Surrogate-model predictions

La₂O₃(0001) (P-3m1) deposited on PdSe(100) (P4₂/mbc) / ML-estimated r2SCAN+rVV10 / work of separation: 0.94 J/m^2
YAg(100) (Pm-3m) deposited on RbTbS₂(10-14) (R-3m) / ML-estimated r2SCAN+rVV10 (remark: this method failed a lab check: work of separation) / work of separation: 1.45 J/m^2
P63/m Nb3S4(10-10) on Fm-3m Al(110) / ML-estimated r2SCAN+rVV10 / work of separation: 1.59 J/m^2
Pm-3n Nb3Sn(111) on I4/mmm MoSi2(110) / ML-estimated r2SCAN+rVV10 / work of separation: 3.82 J/m^2